1. Mg2CuNiF8 (I-4): ML-DFT-HSE06 estimated band-gap energy 4.44 eV
2. KInSiSe2S (C2/m, No. 12): ML-DFT-HSE06 estimated band-gap energy 2.16 eV
3. CsNdNb2O7 (P4/mmm): ML-DFT-HSE06 (remark: 4f levels left out) estimated band-gap energy 3.07 eV
4. K2CaH4 (I4/mmm, No. 139): ML-G0W0 with spin-orbit coupling estimated band-gap energy 6.07 eV
5. K8O2Cl3 (C2/m, No. 12): ML-DFT-HSE06 estimated band-gap energy 0.00 eV
6. NaGaSiO4 (R3, No. 146): ML-DFT-HSE06 estimated band-gap energy 5.81 eV
7. Ho3Si3O10F (P21/c, No. 14): ML-DFT-HSE06 (remark: 4f levels left out) estimated band-gap energy 7.06 eV
8. KAsCu2S3 (P-1, No. 2): ML-DFT-HSE06 estimated band-gap energy 2.20 eV